Machine-learning estimates, not calculations

Task: estimate the surrogate HSE06 result for Ru on Ge's site next to a vacancy of Ge in diamond-cubic Ge (Fd-3m).
Answer: binding energy E_b (positive means attraction) for (Ru_Ge–V_Ge)⁻ from Ru_Ge⁺ + V_Ge²⁻ 2.2 eV

Task: estimate the surrogate HSE06 result for the Mn_Ti–Ga_Ti center in rutile titanium(IV) oxide.
Answer: binding energy E_b (positive means attraction) for (Ga_Ti–Mn_Ti)⁺ from Ga_Ti⁻ + Mn_Ti²⁺ 0.24 eV

Q: What does estimated HSE06 give for the Cu_i–Ag_Si center in diamond cubic elemental silicon?
A: The binding energy E_b (positive means attraction) for E_F = E_v + E_g/2 is 0.77 eV.

Q: What does surrogate HSE06 give for the Cr_i–P_S center in cubic zinc monosulfide?
A: The binding energy E_b (positive means attraction) for (P_S–Cr_i)⁻ from P_S⁻ + Cr_i⁰ is 0.4 eV.

Q: What does ML-estimated HSE06 give for the O_i–Zr_Ga center in alpha-gallium mononitride?
A: The binding energy E_b (positive means attraction) for neutral pair from neutral constituents is 1.31 eV.

Q: What does estimated HSE06 give for Cl on O's site next to Cl on O's site in Cu2O (Pn-3m)?
A: The binding energy E_b (positive means attraction) for (Cl_O–Cl_O)²⁺ from Cl_O⁺ + Cl_O⁺ is -0.41 eV.

Q: What does estimated HSE06 give for the Sn_Si–B_C center in 3C-carborundum (F-43m)?
A: The binding energy E_b (positive means attraction) for neutral pair from neutral constituents is 0.45 eV.

Q: What does ML-predicted HSE06 give for the Si_Hf–Fe_Hf center in ferroelectric orthorhombic hafnium(IV) oxide?
A: The binding energy E_b (positive means attraction) for (Fe_Hf–Si_Hf)⁴⁻ from Fe_Hf²⁻ + Si_Hf²⁻ is -0.23 eV.

Task: estimate the ML-estimated HSE06 result for the N_O–La_Zn center in zincite (zinc monoxide).
Answer: binding energy E_b (positive means attraction) for neutral pair from neutral constituents 1.78 eV

Q: What does surrogate HSE06 give for the Be_i–Sn_Si center in zinc blende Si0.5Ge0.5 (ordered alloy structure)?
A: The binding energy E_b (positive means attraction) for neutral pair from neutral constituents is 0.19 eV.

Q: What does ML-HSE06 give for As on O's site next to Fe on Ga's site in beta-Ga2O3 (C2/m)?
A: The binding energy E_b (positive means attraction) for (As_O–Fe_Ga)⁵⁺ from As_O⁵⁺ + Fe_Ga⁰ is 0.29 eV.

Task: estimate the ML-predicted HSE06 result for the Li_i–Li_Si center in quartz (silicon(IV) oxide) (P3221).
Answer: binding energy E_b (positive means attraction) for (Li_Si–Li_i)⁰ from Li_Si⁻ + Li_i⁺ 2.42 eV

Task: estimate the ML-estimated HSE06 result for the F_i–Cu_i center in cubic diamond (carbon).
Answer: binding energy E_b (positive means attraction) for (Cu_i–F_i)⁻ from Cu_i⁰ + F_i⁻ 0.62 eV

Q: What does ML-estimated HSE06 give for the C_i–Zr_Ga center in zinc blende gallium monoarsenide (F-43m)?
A: The binding energy E_b (positive means attraction) for (Zr_Ga–C_i)⁰ from Zr_Ga⁺ + C_i⁻ is 0.79 eV.

Q: What does ML-estimated HSE06 give for the Ti_Zr–B_Zr center in m-zirconium(IV) oxide?
A: The binding energy E_b (positive means attraction) for (B_Zr–Ti_Zr)⁻ from B_Zr⁻ + Ti_Zr⁰ is 0.32 eV.

Task: estimate the ML-predicted HSE06 result for the Na_Al–Li_Al center in α-aluminum(III) oxide.
Answer: binding energy E_b (positive means attraction) for (Li_Al–Na_Al)³⁻ from Li_Al²⁻ + Na_Al⁻ -0.11 eV

Task: estimate the surrogate HSE06 result for the Lu_Ge–Fe_Ge center in quartz-type germanium(IV) oxide.
Answer: binding energy E_b (positive means attraction) for (Fe_Ge–Lu_Ge)⁰ from Fe_Ge⁰ + Lu_Ge⁰ 1 eV

Q: What does estimated HSE06 give for the Mn_La–Li_Al center in rhombohedral perovskite lanthanum aluminium oxide?
A: The binding energy E_b (positive means attraction) for p-type limit, E_F = E_v is 0.21 eV.

Q: What does ML-predicted HSE06 give for the K_i–V_W center in 2H-tungsten(IV) sulfide?
A: The binding energy E_b (positive means attraction) for neutral pair from neutral constituents is 2.31 eV.

Q: What does surrogate HSE06 give for the Cu_i–Zn_Sr center in tetragonal strontium titanium trioxide?
A: The binding energy E_b (positive means attraction) for Fermi level at the host's own trapped hole's level is 0.79 eV.

Task: estimate the estimated HSE06 result for the N_i–Fe_Al center in wurtzite aluminium nitride (P63mc).
Answer: binding energy E_b (positive means attraction) for n-type limit, E_F = E_c -0.54 eV

Q: What does estimated HSE06 give for the H_i–Ag_Si center in beta-trisilicon tetranitride (P63/m)?
A: The binding energy E_b (positive means attraction) for n-type limit, E_F = E_c is -0.94 eV.

Task: estimate the estimated HSE06 result for the Mn_i–Nb_Hf center in zircon-type hafnium(IV) silicate.
Answer: binding energy E_b (positive means attraction) for (Nb_Hf–Mn_i)⁴⁺ from Nb_Hf⁺ + Mn_i³⁺ -0.94 eV

Task: estimate the ML-estimated HSE06 result for the Ta_In–N_O center in bixbyite diindium trioxide (Ia-3).
Answer: binding energy E_b (positive means attraction) for (N_O–Ta_In)⁵⁺ from N_O³⁺ + Ta_In²⁺ -1.76 eV

Task: estimate the ML-estimated HSE06 result for F on N's site next to O on N's site in h-BN (P63/mmc).
Answer: binding energy E_b (positive means attraction) for (F_N–O_N)⁰ from F_N⁰ + O_N⁰ 1.39 eV

Q: What does estimated HSE06 give for the In_B–C_B center in cubic boron monoarsenide (F-43m)?
A: The binding energy E_b (positive means attraction) for neutral pair from neutral constituents is 0.26 eV.

Task: estimate the ML-predicted HSE06 result for the Mg_Sn–Cd_Sn center in romarchite (tin(II) oxide).
Answer: binding energy E_b (positive means attraction) for n-type limit, E_F = E_c -0.08 eV

Task: estimate the estimated HSE06 result for the Zn_Ga–O_As center in CuAu-I ordered In0.5Ga0.5As (ordered alloy structure).
Answer: binding energy E_b (positive means attraction) for p-type limit, E_F = E_v 0.69 eV

Q: What does ML-predicted HSE06 give for the Hf_La–Hf_La center in hexagonal lanthanum sesquioxide (P-3m1)?
A: The binding energy E_b (positive means attraction) for (Hf_La–Hf_La)²⁺ from Hf_La⁺ + Hf_La⁺ is 0.28 eV.

Task: estimate the surrogate HSE06 result for the Li_i–V_O center in bixbyite yttrium sesquioxide.
Answer: binding energy E_b (positive means attraction) for (V_O–Li_i)³⁺ from V_O²⁺ + Li_i⁺ -0.47 eV

Q: What does ML-HSE06 give for the K_i–Cu_i center in rutile tin(IV) oxide?
A: The binding energy E_b (positive means attraction) for (Cu_i–K_i)³⁺ from Cu_i²⁺ + K_i⁺ is -0.56 eV.

Task: estimate the ML-estimated HSE06 result for the Cu_W–Cl_Se center in 2H-tungsten(IV) selenide (P63/mmc).
Answer: binding energy E_b (positive means attraction) for (Cl_Se–Cu_W)²⁻ from Cl_Se⁺ + Cu_W³⁻ 1.89 eV